Surrogate-model predictions

| Compound | Space group | Case | Theory | Remark | Result |
|---|---|---|---|---|---|
| baddeleyite (zirconium dioxide) | - | S(O)–Cl(O) center | surrogate HSE06 | shallow levels aren't counted | transition level above valence band (+7/+5) 0.83 eV |
| ZnS | F-43m | Hf migration by the interstitial mechanism, zinc-blende, charge +4 | surrogate HSE06 | - | migration barrier 1.68 eV |
| HfO2 | Pca21 | Mo on Hf's site next to Sr on Hf's site | ML-HSE06 | - | binding energy (positive if they attract) (Mo_Hf(-4) + Sr_Hf(-2) → Mo_Hf–Sr_Hf(-6)) -0.92 eV |
| silicon | - | Si-vacancy-assisted migration of Si-site Hf, singly negative | ML-HSE06 | - | migration barrier 2.3 eV |
| beta-Ga2O3 | C2/m | Mg on Ga's site next to Si on O's site | ML-estimated HSE06 | shallow levels aren't counted | transition level above valence band (+5/+3) 1.63 eV |
| aluminum nitride | - | Hf hopping between interstitial positions, net charge +4 | estimated r2SCAN | - | migration barrier 1.87 eV |
| h-boron nitride | - | Co(i)–Nb(B) center | ML-HSE06 | - | binding energy (positive if they attract) (between neutral defects) 2.49 eV |
| HZO | Pc | Ta(Hf)–Li(Zr) center, an ordered alloy | ML-estimated HSE06 | shallow levels aren't counted | transition level below conduction band (0/-2) 4.09 eV |
| α-quartz SiO2 | P3221 | interstitial H next to interstitial N | estimated HSE06 | - | binding energy (positive if they attract) (Fermi level at the valence band's top) -1.58 eV |
| sapphire (aluminum oxide) | - | Zr(Al)–Li(Al) center | ML-estimated HSE06 | - | binding energy (positive if they attract) (Li_Al(+1) + Zr_Al(+1) → Li_Al–Zr_Al(+2)) 0.08 eV |
| bixbyite indium(III) oxide | Ia-3 | Hf(In)–Ag(In) center | ML-predicted HSE06 | - | binding energy (positive if they attract) (Ag_In(-1) + Hf_In(+1) → Ag_In–Hf_In(0)) 0.63 eV |
| carbon | Fd-3m | H(i)–P(C) center | ML-predicted HSE06 | - | binding energy (positive if they attract) (Fermi level at the conduction band's bottom) 1 eV |
| 4H-silicon carbide | P63mc | complex formed by vanadium on the C site and Ni on the Si site | ML-HSE06 | - | binding energy (positive if they attract) (Ni_Si(0) + vanadium_C(+2) → Ni_Si–vanadium_C(+2)) 1.63 eV |
| gallium(III) nitride | - | Na(i)–P(N) center | ML-estimated HSE06 | - | binding energy (positive if they attract) (Fermi level at the conduction band's bottom) 0.22 eV |
| tungstenite (tungsten disulphide) | P63/mmc | Sr(W)–Al(W) center | ML-predicted HSE06 | shallow levels aren't counted | transition level above valence band (0/-1) 0.15 eV |
| antiferrodistortive STO | - | Ni(i)–Zn(Sr) center | surrogate HSE06 | - | binding energy (positive if they attract) (Zn_Sr(-2) + Ni_i(0) → Zn_Sr–Ni_i(-2)) 0.78 eV |